Machine-learning estimates for real and hypothetical materials

compound; symmetry; theory; result
La2 O5 S2 Ti2 (001); I4/mmm; ML-DFT-r2SCAN; ionization energy 6.60 eV
Bi1 K3 O8 P2; P21/m; ML-DFT-r2SCAN; hole mass 4.6 m_e